# Estimates from a network trained on simulations for known or invented materials (not first-principles results)

Calculations on a film of CsPbBr<sub>3</sub>(100) [Pm-3m] on MgAl<sub>2</sub>C<sub>2</sub>(10-11) [P-3m1], lattice match 3 with ML-r2SCAN+rVV10 with HSE06 band edges yield a valence offset (film less substrate) of -0.51 eV.
With ML-DFT-HSE06, we obtain for NH4N2SeO2F5 (P21/m) a predicted band gap of 5.09 eV.
With ML-DFT-r2SCAN, we obtain for Ca<sub>4</sub>PtZn<sub>3</sub> (#25) a bulk modulus of 39.3 GPa.
With ML-DFT-r2SCAN, we obtain for BiVO<sub>4</sub> (#4) a static dielectric constant of 31.5.